Machine-learning estimates, not calculations

Q: What does ML-predicted r2SCAN+rVV10 give for a film of Cc Cu₂GeS₃ (010) on Fm-3m Rb₂SnCl₆ (110)?
A: The work per unit area to separate the interface into two free surfaces is 0.33 J m⁻².

Task: estimate the ML-predicted r2SCAN+rVV10 result for a film of Fm-3m ScSb (100) on P4₂/mnm RuO₂ (110).
Answer: work per unit area to separate the interface into two free surfaces 2.48 J m⁻²

Q: What does ML-predicted r2SCAN+rVV10 give for Immm Ti3B4(001) on Ibam Ba2ZnSb2(010) (remark: this method failed a lab check: work of separation)?
A: The work per unit area to separate the interface into two free surfaces is 1.08 J m⁻².

Task: estimate the ML-predicted r2SCAN+rVV10 result for a film of Fm-3m Ir (100) on P-62m CaAgP (10-10) (remark: this method failed a lab check: work of separation).
Answer: work per unit area to separate the interface into two free surfaces 3.64 J m⁻²

Q: What does ML-predicted r2SCAN+rVV10 give for a film of P4/mmm CuAu (110) on P4/mbm Nb₃B₂ (100)?
A: The work per unit area to separate the interface into two free surfaces is 3.5 J m⁻².

Q: What does ML-predicted r2SCAN+rVV10 give for a film of P6₃/mmc Ti (0001) on P2₁/c Bi₂O₃ (10-1) (remark: this method failed a lab check: work of separation)?
A: The work per unit area to separate the interface into two free surfaces is 3.86 J m⁻².

Q: What does ML-predicted r2SCAN+rVV10 give for a film of Pm-3m TiIr₃ (110) on Fm-3m Rh₂P (110)?
A: The work per unit area to separate the interface into two free surfaces is 4.59 J m⁻².

Q: What does ML-predicted r2SCAN+rVV10 give for Fm-3m PbTe(110) on C2/m Lu2Si2O7(010)?
A: The work per unit area to separate the interface into two free surfaces is 0.82 J m⁻².